Approximate values from a learned model for real and hypothetical materials.

- Ba2S3 (Cmc21), at 300 K: ML-r²SCAN+rVV10 κ_lat (c axis) 0.73 W m-1 K-1
- ZnGe(BO3)2 (#148), T = 300 K: ML-r2SCAN meta-GGA κ_lat (c axis) 8.5 W m-1 K-1
- Ag2ZnGeTe4 (#82), T = 300 K: ML-r²SCAN+rVV10 κ_lat (c axis) 1.13 W m-1 K-1
- LuTl4BiWO9 (P-1), at 300 K: ML-r2SCAN meta-GGA κ_lat (c axis) 0.80 W m-1 K-1
- Hg4BeS5 (#82), T = 300 K: ML-r2SCAN meta-GGA κ_lat (c axis) 0.49 W m-1 K-1
- LaGaTe2 (#6), T = 300 K: ML-r²SCAN+rVV10 κ_lat (c axis) 2.75 W m-1 K-1
- Li2V3SbTe2Se4 (#12), T = 300 K: ML-r²SCAN+rVV10 κ_lat (c axis) 1.89 W m-1 K-1
- GaB3O6 (#63), T = 300 K: ML-r2SCAN meta-GGA κ_lat (c axis) 18.9 W m-1 K-1
- ScAlCrCu3O8 (#63), T = 300 K: ML-r2SCAN meta-GGA κ_lat (c axis) 9.9 W m-1 K-1
- SrGaIrO6 (P-31c), at 300 K: ML-r2SCAN meta-GGA κ_lat (c axis) 2.34 W m-1 K-1
- ZnIn4As4Se (#160), T = 300 K: ML-r2SCAN meta-GGA κ_lat (c axis) 7.7 W m-1 K-1
- Li2Ga2SnS6 (#43), T = 300 K: ML-r2SCAN meta-GGA κ_lat (c axis) 1.03 W m-1 K-1